Estimates from a network trained on simulations for possibly hypothetical materials.

[ML-HSE06] Th2ScP2ON (space group R3m): predicted band gap = 1.09 eV
[ML-HSE06] Zr2VAuN (space group P4/mmm): predicted band gap = 0.00 eV
[ML-HSE06] K4SeSCl12 (space group Cc): predicted band gap = 3.17 eV
[ML-HSE06] Ba3CuOP2 (space group P4/mmm): predicted band gap = 0.00 eV
[ML-HSE06] TiSnNbO6 (space group P-31c): predicted band gap = 0.00 eV
[ML-DD-RSH-CAM with spin-orbit coupling] Cs5TaSiAg2SnSe10 (space group P21/c): predicted band gap = 3.19 eV
[ML-HSE06] LiNbIr2 (space group Fm-3m): predicted band gap = 0.00 eV
[ML-HSE06] LiNdTi2O6 (space group Pmc21) (remark: 4f levels left out): predicted band gap = 4.69 eV
[ML-HSEsol] Ag7CuMg16Hg8Te32 (space group I-42m): predicted band gap = 0.78 eV
[ML-HSE06] Nb2MgGa (space group Fm-3m): predicted band gap = 0.00 eV
[ML-HSE06] Ce2Pu4W3F18 (space group Pmn21): predicted band gap = 1.50 eV
[ML-HSE06] BaV2F6 (space group P4/m): predicted band gap = 3.59 eV